# Predictions of a model fitted to DFT (not calculations)

compound, symmetry, functional, H adsorption energy (r2SCAN) [eV]
(100) Mg₂Cr₃HoS₈ surface, P4₃32, ML-r²SCAN, 0.23